Neural-network predictions for known or invented materials (not calculations).

| formula | symmetry | method | reflectance (450 nm) [%] |
|---|---|---|---|
| Pd2 Zn5 | C2/c, monoclinic | ML-r²SCAN | 56 |
| Ga2 Y3 Zn3 | C2/m, monoclinic | ML-r²SCAN | 46 |
| Fe1 Ge1 Mg1 Mo3 Pd5 | Imm2, orthorhombic | ML-r²SCAN | 60 |
| Ca3GaO | Pm-3m | ML-r²SCAN | 35 |
| Ca4 Ge5 Mn3 Y1 | P-62m, hexagonal | ML-r²SCAN | 44 |
| Co3 Mg2 Pd3 Sr2 | Cmcm, orthorhombic | ML-r²SCAN | 52 |
| Mo1 Ta1 W2 | C2/m, monoclinic | ML-r²SCAN | 54 |
| N4 Ta1 Ti2 Zr1 | P2/m, monoclinic | ML-r²SCAN | 64 |